Estimates, from a fitted model

Columns: ML-estimated band-gap energy [electron-volts]; ML-estimated Vickers hardness H_V [GPa]; ML-estimated Debye temperature [K]; ML-estimated room-temperature thermal conductivity [W/(m K)]
FeZnMo2.7Ir0.3O8 1.08 7.8 430 3.61
KHoH4 4.01 1.9 320 3.49
BeAl1.95In0.05O4 8.23 16 970 19.1
Cs2CdS2(H2O)2 3.66 1.1 170 0.88
CaFe3V3O13 1.71 7.3 490 3.28
Zn0.89S0.7Ga0.3P0.11 2.32 3.0 320 2.32
Rb3Bi0.6Sb1.4Br9 2.34 0.55 130 0.295
BaCuInSe3 1.79 1.9 200 0.72
Cu0.9Ca0.1O 1.19 5.7 380 3.64
H2C4N3Cl0.76Br0.24OF6 4.54 1.2 200 1.30
Pb0.52Sr0.48Se 1.47 1.3 200 1.01
K3La0.98Ce0.02P2O8 7.58 3.4 400 1.78
Hg5Ga0.08Al1.92Te8 0.86 0.9 140 0.69
KAsSn2S6 2.27 1.2 210 0.88
LiGa(GeS3)2 3.33 3.4 290 1.91
SrMg2AlN3 3.33 9 570 3.48